Estimated by a model fitted to DFT

Compound  Symmetry  Case  Theory  Remark  Result
4H-SiC  No. 186  Ca incorporated on the C sublattice complexed with Au incorporated on the C sublattice (CaC–AuC)  estimated hybrid DFT (HSE06)  shallow levels aren't counted  transition level ε(2+/+) measured from the VBM 0.66 eV
zinc-blende GaAs  -  In incorporated on the Ga sublattice complexed with Ag incorporated on the Ga sublattice (InGa–AgGa)  estimated hybrid DFT (HSE06)  shallow levels aren't counted  transition level ε(-/2-) measured from the VBM 0.59 eV
cubic diamond (C)  -  Mn interstitial complexed with substitutional Al (Mnᵢ–Al_C)  ML-predicted hybrid DFT (HSE06)  shallow levels aren't counted  transition level ε(0/-) measured from the VBM 4.99 eV
alpha-Al₂O₃  No. 167  Ta incorporated on the Al sublattice complexed with N incorporated on the O sublattice (TaAl–NO)  surrogate hybrid DFT (HSE06)  shallow levels aren't counted  transition level ε(2+/+) measured from the VBM 1.15 eV
A-La₂O₃  -  F interstitial complexed with N incorporated on the O sublattice (Fᵢ–N_O)  ML-hybrid DFT (HSE06)  -  binding energy of the complex for EF = Ev + Eg/2 (isolated defects minus complex) 0 eV
sphalerite-type CdTe  -  Mg incorporated on the Cd sublattice complexed with In incorporated on the Cd sublattice (MgCd–InCd)  surrogate hybrid DFT (HSE06)  -  binding energy of the complex for In_Cd[+] + Mg_Cd[0] ⇌ (In_Cd–Mg_Cd)[+] (isolated defects minus complex) 0.04 eV
AlAs  No. 216  interstitial Co diffusion, zinc-blende, singly positive  surrogate DFT (r2SCAN)  -  migration barrier 0.61 eV
InGaZnO4  P2/m  O on Zn's site next to Zr on Ga's site, an ordered alloy  surrogate hybrid DFT (HSE06)  shallow levels aren't counted  transition level ε(0/-) measured from the VBM 2.48 eV
cubic Sc₂O₃  -  F interstitial complexed with a Cr interstitial (Fᵢ–Crᵢ)  surrogate hybrid DFT (HSE06)  shallow levels aren't counted  transition level ε(+/0) measured from the VBM 3.29 eV
rutile SnO₂  -  Fe incorporated on the Sn sublattice complexed with Al incorporated on the Sn sublattice (FeSn–AlSn)  ML-estimated hybrid DFT (HSE06)  -  binding energy of the complex for Al_Sn[0] + Fe_Sn[+] ⇌ (Al_Sn–Fe_Sn)[+] (isolated defects minus complex) 0.59 eV
HfO2  Pca21  Zr on Hf's site next to interstitial Na  ML-hybrid DFT (HSE06)  -  binding energy of the complex for Zr_Hf[0] + Naᵢ[+] ⇌ (Zr_Hf–Naᵢ)[+] (isolated defects minus complex) 0.02 eV
rutile TiO₂  No. 136  Mo incorporated on the Ti sublattice complexed with F incorporated on the O sublattice (MoTi–FO)  ML-hybrid DFT (HSE06)  -  binding energy of the complex for EF = Ev + Eg/2 (isolated defects minus complex) -0.13 eV
zinc-blende GaP  No. 216  C interstitial complexed with In incorporated on the Ga sublattice (Cᵢ–In_Ga)  ML-estimated hybrid DFT (HSE06)  -  binding energy of the complex for neutral defects (isolated defects minus complex) 0.18 eV
GaSb-I  -  Si incorporated on the Sb sublattice complexed with In incorporated on the Ga sublattice (SiSb–InGa)  ML-predicted hybrid DFT (HSE06)  -  binding energy of the complex for In_Ga[0] + Si_Sb[-] ⇌ (In_Ga–Si_Sb)[-] (isolated defects minus complex) 0.04 eV
wurtzite GaN  P63mc  C on N's site next to Re on Ga's site  estimated hybrid DFT (HSE06)  -  binding energy of the complex for neutral defects (isolated defects minus complex) 2.78 eV
alpha-quartz GeO₂  -  Mn incorporated on the Ge sublattice complexed with Mg incorporated on the Ge sublattice (MnGe–MgGe)  estimated hybrid DFT (HSE06)  -  binding energy of the complex for Mg_Ge[0] + Mn_Ge[+] ⇌ (Mg_Ge–Mn_Ge)[+] (isolated defects minus complex) 1.13 eV
zinc-blende Si₀.₅Ge₀.₅  -  Fe interstitial complexed with Al incorporated on the Si sublattice (Feᵢ–Al_Si), ordered alloy  ML-estimated hybrid DFT (HSE06)  -  binding energy of the complex for neutral defects (isolated defects minus complex) 0.97 eV
cubic Y₂O₃  No. 206  O antisite on the Y site complexed with Mg incorporated on the Y sublattice (OY–MgY)  ML-predicted hybrid DFT (HSE06)  -  binding energy of the complex for Mg_Y[-] + O_Y[-] ⇌ (Mg_Y–O_Y)[2-] (isolated defects minus complex) 0.34 eV
wurtzite BeO  -  N interstitial complexed with Hf incorporated on the Be sublattice (Nᵢ–Hf_Be)  estimated hybrid DFT (HSE06)  shallow levels aren't counted  transition level ε(2+/+) measured from the VBM 1.57 eV
baddeleyite (ZrO₂)  -  K incorporated on the Zr sublattice complexed with C incorporated on the O sublattice (KZr–CO)  ML-estimated hybrid DFT (HSE06)  -  binding energy of the complex for C_O[2-] + K_Zr[3-] ⇌ (C_O–K_Zr)[5-] (isolated defects minus complex) -1.9 eV
Si-I  -  Mn interstitial complexed with a single vacancy (Mnᵢ–V_Si)  ML-estimated hybrid DFT (HSE06)  -  binding energy of the complex for EF = Ev + Eg/2 (isolated defects minus complex) 2.72 eV
beta-Ga₂O₃  -  Li interstitial complexed with Ta incorporated on the Ga sublattice (Liᵢ–Ta_Ga)  ML-predicted hybrid DFT (HSE06)  -  binding energy of the complex for Ta_Ga[2+] + Liᵢ[+] ⇌ (Ta_Ga–Liᵢ)[3+] (isolated defects minus complex) -0.7 eV
2H-AlN  -  Zn incorporated on the Al sublattice complexed with Fe incorporated on the Al sublattice (ZnAl–FeAl)  ML-hybrid DFT (HSE06)  -  binding energy of the complex for neutral defects (isolated defects minus complex) 0.34 eV
ordered Hf₀.₅Zr₀.₅O₂  No. 7  Si incorporated on the Zr sublattice complexed with an O antisite on the Hf site (SiZr–OHf), ordered alloy  ML-estimated hybrid DFT (HSE06)  -  binding energy of the complex for O_Hf[-] + Si_Zr[0] ⇌ (O_Hf–Si_Zr)[-] (isolated defects minus complex) 0.83 eV